# Estimates from a network trained on simulations for known or invented materials (not simulated directly)

1. interface between CuZn(110) and HfN(110): ML-r2SCAN+rVV10 (remark: this method failed a lab check) work of separation 2.94 J/m²
2. Cu(111) on BP(110) (zinc blende structure): ML-r2SCAN+rVV10 (remark: this method failed a lab check) work of separation 2.36 J/m²
3. AgMg(110) on Al2SiO5(101) (andalusite structure): ML-r2SCAN+rVV10 (remark: this method failed a lab check) work of separation 0.89 J/m²
4. interface between La(111) and α-cristobalite-type SiO₂(111): ML-r2SCAN+rVV10 (remark: this method failed a lab check) work of separation 1.65 J/m²
5. interface between Pd(111) and BaSO₄(001): ML-r2SCAN+rVV10 (remark: this method failed a lab check) work of separation 0.59 J/m²
6. interface between Os(0001) and NbSi₂(11−21): ML-r2SCAN+rVV10 (remark: this method failed a lab check) work of separation 4.76 J/m²
7. interface between Sc(0001) and PbF₂(110): ML-r2SCAN+rVV10 (remark: this method failed a lab check) work of separation 3.29 J/m²
8. interface between Os(0001) and CaZrO₃(001): ML-r2SCAN+rVV10 (remark: this method failed a lab check) work of separation 1.65 J/m²
9. interface between Li(110) and Ta₂O₅(100): ML-r2SCAN+rVV10 (remark: this method failed a lab check) work of separation 1.69 J/m²
10. Re(0001) on KTaO3(110) (cubic perovskite structure): ML-r2SCAN+rVV10 (remark: this method failed a lab check) work of separation 1.28 J/m²
11. interface between V(110) and MgB-ended MgB₂(10−14): ML-r2SCAN+rVV10 (remark: this method failed a lab check) work of separation 3.76 J/m²
12. interface between Tl(0001) and LaB₆(111): ML-r2SCAN+rVV10 (remark: this method failed a lab check) work of separation 0.82 J/m²
13. interface between Ir(001) and VB(111): ML-r2SCAN+rVV10 (remark: this method failed a lab check) work of separation 5.75 J/m²
14. interface between Cu(111) and YF₃(111): ML-r2SCAN+rVV10 (remark: this method failed a lab check) work of separation 0.54 J/m²
15. CuZn(110) on NbB(010) (CrB structure): ML-r2SCAN+rVV10 (remark: this method failed a lab check) work of separation 3.64 J/m²
16. interface between Cu(111) and MoSi₂(001): ML-r2SCAN+rVV10 (remark: this method failed a lab check) work of separation 3.31 J/m²
17. Cu(001) on Y-ended YB2(11−21) (aluminium diboride structure): ML-r2SCAN+rVV10 (remark: this method failed a lab check) work of separation 2.56 J/m²
18. interface between Ag(111) and TiC(110): ML-r2SCAN+rVV10 (remark: this method failed a lab check) work of separation 2.42 J/m²
19. interface between Sb(0001) and Bi₂O₃(−101): ML-r2SCAN+rVV10 (remark: this method failed a lab check) work of separation 0.29 J/m²
20. Ir(111) on ZnTiO3(0001) (ilmenite structure): ML-r2SCAN+rVV10 (remark: this method failed a lab check) work of separation 1.13 J/m²
21. interface between Ir(001) and LaInO₃(010): ML-r2SCAN+rVV10 (remark: this method failed a lab check) work of separation 2.54 J/m²
22. W(110) on NaCl(110) (rock salt structure): ML-r2SCAN+rVV10 (remark: this method failed a lab check) work of separation 0.63 J/m²
23. interface between Y(0001) and Zr-ended ZrB₂(0001): ML-r2SCAN+rVV10 (remark: this method failed a lab check) work of separation 2.97 J/m²
24. interface between Nb(110) and TaC(001): ML-r2SCAN+rVV10 (remark: this method failed a lab check) work of separation 3.67 J/m²
25. Rh(001) on CoSi(001) (FeSi structure): ML-r2SCAN+rVV10 (remark: this method failed a lab check) work of separation 4.76 J/m²
26. Nb(110) on Nb2O5(110) (B-type pentoxide structure): ML-r2SCAN+rVV10 (remark: this method failed a lab check) work of separation 2.45 J/m²
27. interface between Tl(0001) and Nb₂O₅(110): ML-r2SCAN+rVV10 (remark: this method failed a lab check) work of separation 0.59 J/m²
28. interface between Al₃Sc(111) and Nb-ended NbB₂(0001): ML-r2SCAN+rVV10 (remark: this method failed a lab check) work of separation 4.02 J/m²
29. interface between CuAu(101) and SrMoO₃(110): ML-r2SCAN+rVV10 (remark: this method failed a lab check) work of separation 1.38 J/m²
30. interface between Cu(111) and quartz-type SiO₂(0001): ML-r2SCAN+rVV10 (remark: this method failed a lab check) work of separation 0.32 J/m²
31. Cu3Au(111) on TiO2(110) (rutile structure): ML-r2SCAN+rVV10 (remark: this method failed a lab check) work of separation 1.05 J/m²
32. interface between Au(111) and TaB(101): ML-r2SCAN+rVV10 (remark: this method failed a lab check) work of separation 2.96 J/m²